Task: estimate the ML-r2SCAN+rVV10 with HSE06 band edges result for a LaRh(010) [Cmcm] contact to BN(110) [F-43m] (remark: this method failed a lab check).
Answer: Schottky barrier to the conduction band 2.3 eV

Task: estimate the ML-r2SCAN+rVV10 with HSE06 band edges result for Pm-3m TbMg(110) on Ia-3 Lu2O3(100) (remark: this method failed a lab check; 4f levels left out).
Answer: Schottky barrier to the conduction band 1.1 eV

Task: estimate the ML-r2SCAN+rVV10 with HSE06 band edges result for a Co(0001) [P6_3/mmc] contact to BaSiN2(010) [Cmce] (remark: this method failed a lab check).
Answer: Schottky barrier to the conduction band 3.7 eV

Task: estimate the ML-r2SCAN+rVV10 with HSE06 band edges result for an YCu5(0001) [P6/mmm] contact to HgCdTe2(100) [P-4m2] [zincblende (110)] (remark: this method failed a lab check).
Answer: Schottky barrier to the conduction band -0.4 eV

Q: What does ML-r2SCAN+rVV10 with HSE06 band edges give for Fm-3m HfN(100) on I4/mmm RbAgO(101) (remark: this method failed a lab check)?
A: The Schottky barrier to the conduction band is 0.3 eV.

Q: What does ML-r2SCAN+rVV10 with HSE06 band edges give for a Cu(100) [Fm-3m] contact to GeTe(100) [Fm-3m] (remark: this method failed a lab check)?
A: The Schottky barrier to the conduction band is 0.3 eV.

Q: What does ML-r2SCAN+rVV10 with HSE06 band edges give for a ThIr5(0001) [P6/mmm] contact to CaHBr(001) [P4/nmm] (remark: this method failed a lab check)?
A: The Schottky barrier to the conduction band is 1.6 eV.

Task: estimate the ML-r2SCAN+rVV10 with HSE06 band edges result for a Ta5N6(0001) [P6_3/mcm] contact to Sr4P2O(001) [I4/mmm], lattice match 3 (remark: this method failed a lab check).
Answer: Schottky barrier to the conduction band 0.1 eV

Task: estimate the ML-r2SCAN+rVV10 with HSE06 band edges result for a BiTi8O7(010) [Cmmm] contact to CaF2(111) [Fm-3m] (remark: this method failed a lab check).
Answer: Schottky barrier to the conduction band 2.2 eV

Task: estimate the ML-r2SCAN+rVV10 with HSE06 band edges result for a MoB(001) [I4_1/amd] contact to Bi2Se3(0001) [R-3m] (remark: this method failed a lab check).
Answer: Schottky barrier to the conduction band -0.8 eV

Task: estimate the ML-r2SCAN+rVV10 with HSE06 band edges result for an Ir(110) [Fm-3m] contact to MgCN2(01-12) [R-3m] (remark: this method failed a lab check).
Answer: Schottky barrier to the conduction band 2.6 eV

Q: What does ML-r2SCAN+rVV10 with HSE06 band edges give for a PdSb2(111) [Pa-3] contact to Na3P(10-10) [P6_3/mmc] (remark: this method failed a lab check)?
A: The Schottky barrier to the conduction band is 0.2 eV.

Task: estimate the ML-r2SCAN+rVV10 with HSE06 band edges result for an YPd3(110) [Pm-3m] contact to Ag3PO4(100) [P-43n] (remark: this method failed a lab check).
Answer: Schottky barrier to the conduction band 0.3 eV

Q: What does ML-r2SCAN+rVV10 with HSE06 band edges give for a HoAs(100) [Fm-3m] contact to LiF(100) [Fm-3m], lattice match 2 (remark: this method failed a lab check; 4f levels left out)?
A: The Schottky barrier to the conduction band is 5.0 eV.

Task: estimate the ML-r2SCAN+rVV10 with HSE06 band edges result for P63/mmc Ti(0001) on I-42d SiO2(101) (remark: this method failed a lab check).
Answer: Schottky barrier to the conduction band 2.4 eV

Q: What does ML-r2SCAN+rVV10 with HSE06 band edges give for a Cs(110) [Im-3m] contact to CdSe(10-10) [P6_3mc] (remark: this method failed a lab check)?
A: The Schottky barrier to the conduction band is -0.4 eV.